Estimated by a model fitted to DFT

{"compound": "Cmc2₁ Si₂N₂O(110)/Cmcm MgTi₂O₅(110) interface", "method": "ML-estimated r2SCAN+rVV10", "work of separation W_sep [J m⁻²]": 2.07}
{"compound": "Im3̄m Fe(100)/Cmcm CaAg(111) interface", "method": "ML-estimated r2SCAN+rVV10", "work of separation W_sep [J m⁻²]": 2.12}
{"compound": "Fm3̄m Cu(110)/Fd3̄m TiW(111) [bcc (111)] interface", "method": "ML-estimated r2SCAN+rVV10", "work of separation W_sep [J m⁻²]": 3.86}
{"compound": "P6/mmm ThNi₂(0001)/Pm3̄m RuAl(111) interface", "method": "ML-estimated r2SCAN+rVV10", "work of separation W_sep [J m⁻²]": 5.93}
{"compound": "P3̄m1 HfTe₂(0001)/Cmc2₁ Gd₃GaO₆(110) interface", "method": "ML-estimated r2SCAN+rVV10", "remark": "this method failed a lab check: work of separation", "work of separation W_sep [J m⁻²]": 0.42}
{"compound": "Fm-3m InTe(100) on Fd-3m Pd13Te3(100)", "method": "ML-estimated r2SCAN+rVV10", "work of separation W_sep [J m⁻²]": 2.04}
{"compound": "W(110) on Si-ended W5Si3(110) (W5Si3 structure)", "method": "ML-estimated r2SCAN+rVV10", "remark": "this method has passed no lab check, and failed one on pairs that react", "work of separation W_sep [J m⁻²]": 4.23}
{"compound": "P-3m1 Ag2F(01-11) on P42/mnm GeO2(110)", "method": "ML-estimated r2SCAN+rVV10", "remark": "this method failed a lab check: work of separation", "work of separation W_sep [J m⁻²]": 1.78}
{"compound": "P4̄m2 AlInP₂(112) [zincblende (110)]/Fm3̄m SrF₂(110) interface", "method": "ML-estimated r2SCAN+rVV10", "work of separation W_sep [J m⁻²]": 1.03}
{"compound": "P6₃/mmc Tc(0001)/Pm3̄m PrCd(110) interface", "method": "ML-estimated r2SCAN+rVV10", "work of separation W_sep [J m⁻²]": 3.16}
{"compound": "Fm3̄m Pb(100)/Fm3̄m HfN(100) interface", "method": "ML-estimated r2SCAN+rVV10", "work of separation W_sep [J m⁻²]": 1.3}
{"compound": "P4₂/mnm Ti₂N(110)/Imm2 SrSi₆N₈(110) interface", "method": "ML-estimated r2SCAN+rVV10", "remark": "this method failed a lab check: work of separation", "work of separation W_sep [J m⁻²]": 4.42}
{"compound": "P4/mmm MnIr(101)/Fdd2 PtF₄(010) interface", "method": "ML-estimated r2SCAN+rVV10", "remark": "this method failed a lab check: work of separation", "work of separation W_sep [J m⁻²]": 3.79}
{"compound": "Cmc21 SrBi2Ta2O9(110) on Fdd2 PdF4(110)", "method": "ML-estimated r2SCAN+rVV10", "work of separation W_sep [J m⁻²]": 1.89}
{"compound": "La(001)–CrB-structured TaB(111) interface", "method": "ML-estimated r2SCAN+rVV10", "remark": "this method has passed no lab check, and failed one on pairs that react", "work of separation W_sep [J m⁻²]": 2.97}
{"compound": "Pm-3m FeRh(110) on P21/c Pt5Se4(001)", "method": "ML-estimated r2SCAN+rVV10", "work of separation W_sep [J m⁻²]": 2.22}